Compound & Symmetry & System & Theory & Remark & Result \\
\hline
Sc(0001)/β-gallia-type Al$_2$O$_3$(100) stack & - & - & ML-r2SCAN+rVV10 with HSE06 band edges & - & n-type barrier height 1.52 eV \\
Al3Te & P-31m & (2-1-12) surface & ML-r2SCAN & - & surface energy σ 0.36 J/m^2 \\
Sn2C & P21 & neutral C vacancy, C-rich & ML-r2SCAN & - & formation energy 2.48 eV \\
a-SiO$_2$/a-HfO$_2$ heterostructure with a ternary oxide interlayer of 75 cation% Ta and 25 cation% V & - & - & ML-r2SCAN & a learned potential made the glass; this method failed a lab check; the HfO2 is largely crystalline & V$_t$ shift -0.285 V \\